Surrogate-model predictions

[estimated HSE06] orthorhombic HfO2 (#29), tantalum replacing hafnium paired with interstitial vanadium (remark: shallow levels aren't counted): (4+/3+) level relative to the valence band maximum = 2.52 eV